Output of a DFT surrogate for possibly hypothetical materials:

[ML-r²SCAN] Hf3LaN (hafnium lanthanum nitride) [Cmcm]: resistivity times mean free path = 20.3 ×10⁻¹⁶ Ω m²
[ML-r²SCAN] Zr2Ni12P7 (zirconium nickel phosphide) [P-6]: resistivity times mean free path = 35.7 ×10⁻¹⁶ Ω m²
[ML-r²SCAN] YCaZr2P2 (yttrium calcium zirconium phosphide) [I4mm]: resistivity times mean free path = 22.4 ×10⁻¹⁶ Ω m²
[ML-r²SCAN] Ti-Pt-Zn compound Ti5Pt4Zn [P4/mmm]: resistivity times mean free path = 11.5 ×10⁻¹⁶ Ω m²
[ML-r²SCAN] HfRuIn2 [Cmcm]: resistivity times mean free path = 20.7 ×10⁻¹⁶ Ω m²
[ML-r²SCAN] LuAl2Si2 (lutetium aluminum silicide) [P-3m1]: resistivity times mean free path = 16.5 ×10⁻¹⁶ Ω m²
[ML-r²SCAN] W-Ni-Rh compound WNi2Rh [Pnma]: resistivity times mean free path = 16.0 ×10⁻¹⁶ Ω m²
[ML-r²SCAN] Al1 La1 Ni6 P1 Pd1 [I4/mmm]: resistivity times mean free path = 19.0 ×10⁻¹⁶ Ω m²